CuAu (101) deposited on MgF₂ (101) by ML-r2SCAN+rVV10 (remark: this method failed a lab check) → work of interfacial separation per unit area 0.5 J/m2
Ir (111) deposited on Al-terminated Ta₂AlC (0001) by ML-r2SCAN+rVV10 (remark: this method failed a lab check) → work of interfacial separation per unit area 5.1 J/m2
Pt (111) deposited on LaAlO₃ (101̄0) by ML-r2SCAN+rVV10 (remark: this method failed a lab check) → work of interfacial separation per unit area 1.1 J/m2
Pt₃Sn (111) deposited on ZnAl₂O₄ (001) by ML-r2SCAN+rVV10 (remark: this method failed a lab check) → work of interfacial separation per unit area 0.9 J/m2
Zn (0001) deposited on Mg-terminated MgB₂ (0001) by ML-r2SCAN+rVV10 (remark: this method failed a lab check) → work of interfacial separation per unit area 1.7 J/m2
Au(111) on WC-ended W2C(110) (ζ-Fe2N structure) by ML-r2SCAN+rVV10 (remark: this method failed a lab check) → work of interfacial separation per unit area 2.9 J/m2
CuZn (110) deposited on LiCl (001) by ML-r2SCAN+rVV10 (remark: this method failed a lab check) → work of interfacial separation per unit area 0.3 J/m2
Be (0001) deposited on LaGaO₃ (120) by ML-r2SCAN+rVV10 (remark: this method failed a lab check) → work of interfacial separation per unit area 1.4 J/m2